Estimates, from a fitted model

Columns: ML-estimated ΔH_f [eV atom⁻¹]; ML-estimated atomic volume Ω [Å³ per atom]; ML-estimated thermal conductivity [W/(m K)]; ML-estimated melting point T_m [K]; ML-estimated Young's modulus [GPa]
Tl4Te5 | -0.20, 33.3, 0.484, 630, 21.5
Sb$_2$SiH$_4$O$_{10}$ | -1.7, 10.00, 3.28, 969, 105
Pd$_2$O$_3$ | -0.47, 11.34, 15.6, 1306, 147
CoK$_2$S$_2$ | -1.1, 25.9, 1.97, 1136, 31.8
SbRuSeBr$_4$ | -0.54, 29.3, 0.67, 590, 22.1
TiK2Br6 | -1.7, 31.2, 0.61, 815, 18.9
KFeSe$_2$S$_6$ (Pna2$_1$) | -0.41, 24.8, 1.35, 637, 24.7
RuK$_2$O$_3$ | -1.5, 16.46, 2.41, 1157, 55